# A fitted model's guesses (not calculations)

When the (10-11) surface of SrAl2Si2 (space group P-3m1) is calculated with ML-r2SCAN, the Ead of F using r²SCAN is -1.8 eV.